# Machine-learning estimates for materials that may not exist (not first-principles results)

compound	space group	case	method	remark	result
NaLi₃BaB₆O₁₂	R-3, #148	-	ML-r²SCAN	-	predicted band gap Eg 5.74 eV
La₂MnGa₂ intermetallic	C2/m, #12	-	ML-r²SCAN	-	ΔEf -0.52 eV/atom
SrMnAuP	P4/nmm	(001) surface	ML-r²SCAN	-	surface formation energy 0.72 J/m2
Hf2OsZn	Fm-3m	Os and Hf on each other's sites, charge: 0	ML-r²SCAN	-	total energy change on exchanging the positions of two nearby atoms 3.21 eV
YTmTe₄H	Fmm2, #42	-	ML-HSE	4f levels left out	predicted band gap Eg 0.00 eV
CoAl (110)–rock salt-structured BaO (001) interface	-	-	ML-r²SCAN+rVV10 with HSE06 band edges	-	n-type Schottky barrier height 1.83 eV
Al0.25Ga0.75As0.75P0.25/InAs0.5625P0.4375 on GaP(001)	-	-	ML-HSE06 + spin-orbit coupling	this method failed a lab check	Ec(InAs₀.₅₆₂₅P₀.₄₃₇₅) - Ec(Al₀.₂₅Ga₀.₇₅As₀.₇₅P₀.₂₅) -0.72 eV
Ba₂BiSbO₆ (11-20)/NiPS₃ (001) interface	-	-	ML-r²SCAN+rVV10 with HSE06 band edges	-	Ev(Ba₂BiSbO₆) - Ev(NiPS₃) 1.00 eV
RhTi on amorphous HfO2 with 4.5 O/nm² between them	-	-	ML-r²SCAN	a learned potential made the glass	work of separation with slabs frozen at the interface geometry 3.78 J/m2
Na7O2(PO4)	Cm	(112) surface, from the bulk band edges	ML-HSE	-	E_vac − E_VBM 3.52 eV
amorphous Fe53Mg32Hf15 oxide	-	-	ML-r²SCAN	a learned potential made the glass	DC dielectric constant 14.6
R-3m PtCoO2(11-20) on R-3m KErS2(0001)	-	-	ML-r²SCAN+rVV10 with HSE06 band edges	this method failed a lab check; 4f levels left out	n-type Schottky barrier height 2.94 eV
TiN (001)–orthorhombic perovskite-structured CaTiO₃ (001) interface	-	-	ML-r²SCAN+rVV10	this method failed a lab check	work of separation W_sep 1.40 J/m2
La3Ti2Si3Ge5	Cc	-	ML-r²SCAN	-	ωp 2.04 eV
Ag2NiF4	Pbam	-	ML-r²SCAN+rVV10	-	ΔEf -1.65 eV/atom
Ba₂TaN₃ (barium tantalum nitride)	C2/c, #15	-	ML-HSE	-	predicted band gap Eg 3.12 eV
Zr₄Ga₅ intermetallic	I4/mmm, #139	(001) slab	ML-r²SCAN	-	workfunction 3.81 eV
CaWN₂ (calcium tungsten nitride)	P6₃/mmc, #194	-	ML-r²SCAN, quasi-harmonic to first order	-	mean linear thermal expansion coefficient at room temperature from r2SCAN 5.8 ppm/°C
Ni₆Sb₃Te₃P₅S₂	P4/nmm, #129	-	ML-r²SCAN+rVV10	-	elastic shear modulus 31.5 GPa
monolayer BiOCl on Ti2CCl2	-	-	ML-r²SCAN+rVV10	-	unrelaxed interfacial cleavage energy 0.22 J/m2
Gd₂AlZn₆ intermetallic	I4mm, #107	-	ML-r²SCAN	-	compression modulus 80 GPa
Ba₃La₂Y₄S₁₂ (barium lanthanum yttrium sulfide)	Pnma, #62	-	ML-HSE	-	predicted band gap Eg 2.47 eV
M-LiTa₃O₈	-	tungsten on the tantalum site (W_Ta)	ML-r²SCAN with HSE06 band edges	further charges may be stable	(0/+) CTL above the VBM 3.89 eV
Bi₂₅GaO₃₉ (bismuth gallium oxide)	P1, #1	nitrogen on the oxygen site (N_O)	ML-r²SCAN with HSE06 band edges	further charges may be stable	(0/+) CTL above the VBM 0.57 eV